Estimated by a model fitted to DFT

TiTe2(0001)/Bi2O2Se(112) by surrogate r2SCAN+rVV10 (remark: this method failed a lab check: work of separation) → work of separation 0.37 J/m²
Ti2AlN(0001)/Zr3AlN(001) by surrogate r2SCAN+rVV10 → work of separation 3.74 J/m²
Pt(111)/NdB6(111) by surrogate r2SCAN+rVV10 → work of separation 3.38 J/m²
Ti(0001)/cubic ZrO2(111) by surrogate r2SCAN+rVV10 (remark: this method failed a lab check: work of separation) → work of separation 2.76 J/m²
R-3m KTbS2(0001) on Fmmm Cs2P3(001) by surrogate r2SCAN+rVV10 → work of separation 0.55 J/m²
Pt2Si(100)/Fe3O4(100) by surrogate r2SCAN+rVV10 → work of separation 1.91 J/m²
Pb(100)/InP(110) by surrogate r2SCAN+rVV10 (remark: this method failed a lab check: work of separation) → work of separation 0.68 J/m²
IrO2(110)/YSi(010) by surrogate r2SCAN+rVV10 → work of separation 3.44 J/m²
Nb2B3(010)/MgF2(101) by surrogate r2SCAN+rVV10 (remark: this method failed a lab check: work of separation) → work of separation 0.82 J/m²
Im-3m Li(110) on Fm-3m ScB12(110) by surrogate r2SCAN+rVV10 → work of separation 2.96 J/m²
SiO2(001) (P4_12_12)/NdPdBi(110) by surrogate r2SCAN+rVV10 → work of separation 1.78 J/m²
P4/mbm Ta3B2(111) on I4/mcm TlInTe2(110) by surrogate r2SCAN+rVV10 (remark: this method failed a lab check: work of separation) → work of separation 2.49 J/m²